* Sr$_{2}$CeThP$_{4}$ (P2/m, #10): ML-r2SCAN+rVV10 effective mass (holes) 0.82 m₀
* Ti(SO4)(SeO3) (P-3): ML-r2SCAN+rVV10 compression modulus 37.3 GPa
* monolayer GeS on Au(110): ML-r2SCAN+rVV10 unrelaxed work of separation W$_{sep}$ 1.08 J/m^2
* Hf$_{6}$Sc$_{12}$Si$_{7}$Ir$_{4}$ (C2/c, #15): ML-DFT (r2SCAN) compression modulus 118 GPa
* lithium gallium telluride(1 1 0) surface (I4/mcm, #140): an ML model of the study of adsorption in HSE06+D4 (starting from r2SCAN's structures) energy of adsorption of CH$_{3}$ from the D4-corrected HSE06 hybrid functional 1.35 eV
* KSmSe$_{2}$ (R-3m, #166): ML-r2SCAN+rVV10 (remark: without LO-TO splitting) highest optical phonon frequency at Γ 181 cm^-1
* TlOs(PO$_{4}$)$_{2}$ (P-3, #147): ML-r2SCAN and HSE06 electronic dielectric constant 3.71
* mercury(II) molybdate (C2/c, #15), neutral missing O atom (v$_{\mathrm{O}}$), O-rich: ML-r2SCAN+U defect formation energy 2.89 eV
* K$_{3}$Na$_{2}$Mn$_{2}$GeMoO$_{9}$ (P2, #3): ML-r2SCAN+U electron effective mass 2.44 m₀
* Sr2Y2O5 (Ima2), Y on Sr's site, in the growth that favours it most: ML-r2SCAN with HSE06 band edges (remark: further charges may be stable) defect formation energy with E$_{F}$ halfway between the VBM and CBM -1.04 eV
* BiAlSn$_{6}$O$_{16}$ (C2/m, #12): ML-DFT (r2SCAN) effective mass (holes) 1.87 m₀
* Si3Sr on amorphous ZrO2: ML-DFT (r2SCAN) (remark: a learned potential made the glass; this method failed a lab check) effective work function 3.58 eV
* CoGa(110) [Pm-3m]/BAs(110) [F-43m] interface: ML-r2SCAN+rVV10 with HSE06 band edges (remark: this method failed a lab check) barrier height Φ$_{Bn}$ 1.19 eV
* Sc3Al2SiPd5Pt3 (P63/mmc), (10-10) surface: ML-DFT (r2SCAN) vacuum work function 4.22 eV
* PbLaPaO$_{2}$ (I4mm, #107): an ML model of the bands' velocities (r2SCAN, with PBEsol's spin-orbit correction) ħω_p (r²SCAN) 3.01 eV
* Na(110) on rutile-structured TiO$_{2}$(101): ML-r2SCAN+rVV10 with HSE06 band edges barrier height Φ$_{Bn}$ 0.20 eV
* BaY$_{2}$Se$_{4}$ (Cc, #9), Br substitutional on Se (Br$_{\mathrm{Se}}$): ML-r2SCAN+rVV10 with HSE06 band edges (remark: further charges may be stable) charge-state transition level (0/−1) referenced to the VBM 2.66 eV
* melt-quenched amorphous Si$_{17}$As$_{6}$Te$_{22}$Se$_{55}$: ML-r2SCAN with HSE06's shift (remark: a learned potential made the glass; this method failed a lab check) predicted optical gap E$_{opt}$ from Tauc extrapolation 1.27 eV
* GaAs(110) [F-43m]/Rb$_{2}$S$_{3}$(010) [Cmc2$_{1}$] interface: ML-r2SCAN+rVV10 (remark: this method failed a lab check) ideal work of separation (W$_{sep}$) 0.43 J/m^2
* BePd(SO$_{4}$)$_{2}$ (C2/m, #12): ML-DFT (r2SCAN) electronic dielectric constant 3.05
* PdTiTe$_{2}$(1 0 -1) surface (P2$_{1}$/c, #14): ML-r2SCAN+rVV10 vacuum work function 4.85 eV
* La2CuScO6 (P21/c), (10-2) surface: ML-DFT (r2SCAN) surface formation energy 1.30 J/m^2
* K2HfSiGeO7 (P63mc): ML-DFT (r2SCAN) electron effective mass 0.49 m₀
* 1L-MoSSe (Se side down) contacted by TiS$_{2}$: ML-r2SCAN+rVV10 unrelaxed work of separation W$_{sep}$ 0.30 J/m^2